Sm contact on c-BN (001) by ML-r2SCAN => interface energy 1.49 J/m²
orthorhombic HfTaP2 (Imm2), (001) surface by ML-r2SCAN => workfunction 5.17 eV
orthorhombic KCuS (Pnma), F atom occupying a S lattice site by ML-HSE06 (remark: further charges may be stable) => (+1/0) defect level above the top of the valence band 1.60 eV
triclinic C8H20S2Sn2 (P-1) by ML-r2SCAN+rVV10 => electron effective mass m* 1.26 m₀
Ge0.56Sn0.31Zr0.13 glass by ML-r2SCAN (remark: a learned potential made the glass) => static relative permittivity 26.2
Ca4Mg9Zn3Ag4 (Cmmm) by ML-r2SCAN => bulk modulus B0 43.7 GPa
crystalline V3NbN4 on amorphous HfO2 with 4.5 O/nm² between them by ML-r2SCAN (remark: a learned potential made the glass; this method failed a lab check) => eWF 5.22 eV
triclinic Ba2Cu(HSeO3)2(SeO3)2 (P-1) by ML-r2SCAN => bulk modulus B0 36.4 GPa
AlBO3/Ge interface by ML-r2SCAN with hybrid band edges (remark: a learned potential made the glass; this method failed a lab check) => band offset CBM(insulator) − CBM(semiconductor) 3.94 eV
orthorhombic NbPtC (Cmcm), (010) surface by ML-r2SCAN => DFT-r2SCAN adsorption energy of atomic hydrogen -0.52 eV
Cr (110) in contact with PtCoO2 (11−20) by ML-r2SCAN+rVV10 (remark: this method failed a lab check) => separation work 3.82 J/m²
trigonal TlIn(WO4)2 (P-3m1) by ML-HSE06 => high-frequency relative permittivity 3.02
Cs4MoO5 (I4/m) by ML-r2SCAN (remark: without LO-TO splitting) => top zone-centre optical mode 773 cm-1
triclinic NaLiCe4P6 (P-1) by ML-r2SCAN => hole effective mass 3.4 m₀
monoclinic U(SO)S (P21/m) by ML-r2SCAN+rVV10 => electron effective mass m* 10.2 m₀
orthorhombic SiAsS (Pnna), H interstitial defect, under the most favorable growth conditions for the defect by ML-r2SCAN+rVV10 with HSE06 band edges (remark: further charges may be stable) => E_form (EF at midgap) 1.56 eV
triclinic C14H14N4O2 (P-1), (11-1) surface, from the bulk band edges by ML-HSE06 => E_vac − E_VBM 6.07 eV
cubic MgSe (F-43m) by ML-HSE06 => high-frequency relative permittivity 4.20
Al0.65Si0.15La0.12Y0.08O1.58 glass by ML-r2SCAN (remark: a learned potential made the glass) => E_form -3.24 eV per atom
Nb4N3 (I4/mmm) by ML-r2SCAN (remark: without LO-TO splitting) => top zone-centre optical mode 595 cm-1
GaZrTaO6 (P42nm), (110) surface by ML-r2SCAN+rVV10 => E_vac − E_VBM 7.77 eV
amorphous Si56Ge28Lu16 oxide by ML-r2SCAN+rVV10 (remark: a learned potential made the glass) => density 3.68 g/cm³
Ge0.4Te0.39Se0.21 glass by ML-r2SCAN with HSE06's shift (remark: a learned potential made the glass; this method failed a lab check) => estimated optical band gap (Tauc) 0.59 eV
Sc2RuGa (P4/mmm) by ML-r2SCAN => bulk modulus B0 114 GPa